Learned estimates of DFT results for real and hypothetical materials (not calculations)

Mg3BiAs2P (space group C2/m) / ML-r2SCAN+rVV10 / electron density of states mass: 0.52 m_e
Ba24Mn7GeO40 (space group I-4m2) / ML-r2SCAN+U / electron density of states mass: 6.4 m_e
CuHgH4IBrN2 (space group P-1) / ML-r2SCAN+rVV10 / electron density of states mass: 6.9 m_e
BaAl2SiO4(OH)4 (space group I41/a) / ML-DFT-r2SCAN / electron density of states mass: 0.45 m_e
Mn2Br3F (space group C2/m) / ML-r2SCAN+U+rVV10 / electron density of states mass: 2.57 m_e
C13H10BF2Sb3 (space group Cc) / ML-r2SCAN+rVV10 / electron density of states mass: 3.2 m_e
Ca4Ba3Si3O12Te (space group P-43n) / ML-DFT-r2SCAN / electron density of states mass: 0.47 m_e
Na2LiGdBr6 (space group Fm-3m) / ML-r2SCAN+rVV10 / electron density of states mass: 33 m_e
Rb2WCl4F2 (space group C2/m) / ML-r2SCAN+U+rVV10 / electron density of states mass: 14.2 m_e
Na2NiRh2S6 (space group C2/m) / ML-r2SCAN+rVV10 / electron density of states mass: 2.8 m_e
Ba2HfSnO6 (space group Fm-3m) / ML-r2SCAN+rVV10 / electron density of states mass: 0.45 m_e
BaYAgSe3 (space group P2_1/m) / ML-r2SCAN+rVV10 / electron density of states mass: 0.53 m_e
W2PCl13 (space group P21/m) / ML-r2SCAN+rVV10 / electron density of states mass: 7.4 m_e
BaCaSiO4 (space group P212121) / ML-DFT-r2SCAN / electron density of states mass: 0.51 m_e
C6H7CdF2NO (space group P-1) / ML-r2SCAN+rVV10 / electron density of states mass: 5.4 m_e
Ba4AsBr5 (space group Immm) / ML-r2SCAN+rVV10 / electron density of states mass: 0.88 m_e